According to ML-r²SCANh, InGaS$_3$ [P6$_1$] has an ion-clamped dielectric constant of 5.3.
According to ML-HSE, ZnCr2(SeO3)4 [Pc] has an ion-clamped dielectric constant of 3.6.
According to ML-r²SCAN, La$_2$MoO$_6$ [P$\bar{4}$m2] has a high-frequency dielectric constant ε$_∞$ (r2SCAN) of 4.0.
At the ML-r²SCAN level, HfSnO$_4$ [P2$_1$/c] shows a high-frequency dielectric constant ε$_∞$ (r2SCAN) of 4.2.